Calculated results with some random noise added

Formula; System; Method; Remark; Position of the +5/+3 level above the VBM [eV]
m-HfO2; nearest-neighbour configuration of N substituting for O and one S atom in place of a host O atom; approximate HSE06; "N_O–S_O(+5) may not be converged; the host may rearrange around N_O–S_O(+3); a level of N_O–S_O may be missing"; 0.8